LaPdIrO$_6$ (P-31c), at 300 K | ML-r2SCAN | k$_L$ (no isotope scattering): 5.8 W/(m K)
LaGa$_3$O$_6$ (C2/c) | ML-r2SCAN+rVV10 | isotopically pure average lattice thermal conductivity at 300 K (r2SCAN, BTE): 4.1 W/(m K)